Machine-learning estimates, not calculations

At the surrogate HSE06 hybrid DFT level, the potassium-copper pair (K_Hf–Cu_Hf) in ferroelectric orthorhombic HfO2 shows a binding energy E_b (> 0 is attractive) for (Cu_Hf-K_Hf)^2- from Cu_Hf^- + K_Hf^- of 1.59 eV. According to ML-estimated HSE06 hybrid DFT, the zinc-tin pair (Zn_C–Sn_Si) in 3C-SiC (F-43m, No. 216) has a binding energy E_b (> 0 is attractive) for (Sn_Si-Zn_C)^2- from Sn_Si^0 + Zn_C^2- of -0.17 eV.